Hf-Nb-Cu compound HfNbCu4 (#65); ML-r²SCAN; shear sound velocity: 2.27 km s⁻¹
lanthanum titanium oxide (LaTi11O20) (#2); ML-r2SCAN+U; shear sound velocity: 4.04 km s⁻¹
magnesium beryllium zinc oxide (MgBe4ZnO6) (#44); ML-r²SCAN; shear sound velocity: 5.34 km s⁻¹
HfTiRh6 (P4/mmm); ML-r²SCAN; shear sound velocity: 3.29 km s⁻¹
BaCo4Sb12 (Im-3); ML-r²SCAN; shear sound velocity: 2.66 km s⁻¹
strontium copper oxide (Sr4CuO5) (#166); ML-r²SCAN; shear sound velocity: 3.03 km s⁻¹
Ba-Ag-Zn compound BaAgZn (#194); ML-r²SCAN; shear sound velocity: 1.191 km s⁻¹
Ba-Cu-Ga compound Ba8CuGa2 (#12); ML-r²SCAN; shear sound velocity: 1.32 km s⁻¹